{"compound": "AuAl8", "space_group": "I4/mmm", "system": "(100) surface", "method": "ML-r2SCAN", "work function [eV]": 4.2}